Learned estimates of DFT results for known or invented materials:

With ML-r2SCAN+rVV10, we obtain for Fm-3m Pd(111) on Pna21 CdP2(100) an interface dipole potential step ΔV of 1.29 eV. With ML-r2SCAN+rVV10, we obtain for La2Si2O7(001) covered by InGaP2(001) [zincblende (100)], coincidence cell 2 an interface dipole potential step ΔV of 0.86 eV. With ML-r2SCAN+rVV10, we obtain for ZnAs(001) covered by Ge(111) an interface dipole potential step ΔV of 0.22 eV. Calculations on KPrTe2(0001) covered by BaSi2O5(100) with ML-r2SCAN+rVV10 yield an interface dipole potential step ΔV of 0.23 eV. Calculations on Ge(110) covered by TaRu(111), coincidence cell 3 with ML-r2SCAN+rVV10 yield an interface dipole potential step ΔV of -0.16 eV. With ML-r2SCAN+rVV10, we obtain for Ge(110) covered by Ba2ZnN2(101) an interface dipole potential step ΔV of -3.10 eV. With ML-r2SCAN+rVV10, we obtain for P4/nmm BaZrN2(001) on F-43m BeSe(100), fit 3 an interface dipole potential step ΔV of -3.30 eV. Calculations on Ca2V2O7(101) covered by BeO2H2(001) with ML-r2SCAN+rVV10 yield an interface dipole potential step ΔV of 0.53 eV. With ML-r2SCAN+rVV10, we obtain for KTbS2(10-14) covered by cubic CdSe(111)A an interface dipole potential step ΔV of 0.90 eV. Calculations on SrMg2As2(0001) covered by MoSe2(0001) with ML-r2SCAN+rVV10 yield an interface dipole potential step ΔV of 0.28 eV. With ML-r2SCAN+rVV10, we obtain for monoclinic Ga2O3(100) covered by InGaSb2(100) [zincblende (110)] an interface dipole potential step ΔV of -0.23 eV. With ML-r2SCAN+rVV10, we obtain for BaMgF4(010) covered by LiGa(100) an interface dipole potential step ΔV of 0.96 eV. With ML-r2SCAN+rVV10, we obtain for RbPrSe2(10-14) covered by BeTe(110), coincidence cell 2 an interface dipole potential step ΔV of 1.05 eV. Calculations on GaAs(110) covered by PdAs2(100) with ML-r2SCAN+rVV10 yield an interface dipole potential step ΔV of 0.32 eV. With ML-r2SCAN+rVV10, we obtain for I4/mmm MoSi2(001) on I4/mmm Ca4As2O(001) an interface dipole potential step ΔV of 1.79 eV. With ML-r2SCAN+rVV10, we obtain for CdSnAs2(110) covered by CsO(011) an interface dipole potential step ΔV of -2.81 eV.